Approximate values from a learned model for real and hypothetical materials:

PbHfCl₆ [P3̄1c] / ML-DFT (r2SCAN) / high-frequency dielectric constant ε∞: 3.41
orthorhombic perovskite CaMnO₃(121) slab / ML-DFT (r2SCAN) / ionization potential: 6.44 eV
PN₄H₈I [P4/nbm] / ML-hybrid DFT (HSE06) / predicted energy band gap: 5.35 eV
WS₂ monolayer/ZrSiSe / ML-r2SCAN+rVV10 / unrelaxed work of separation W_sep: 0.30 J/m2
Ba2CaSe3 [P-3m1] / ML-r2SCAN and r2SCAN+rVV10 / static dielectric constant κ: 12.0
Sr2GaZn2 [C2/m] / ML-DFT (r2SCAN) / G: 18.5 GPa
Sc₉HfZr₂ [P4/mmm] / ML-hybrid DFT (HSE06) / predicted energy band gap: 0.00 eV
SnO₂(100) slab [C2/c], from the bulk band edges / ML-hybrid DFT (HSE06) / ionization potential: 9.16 eV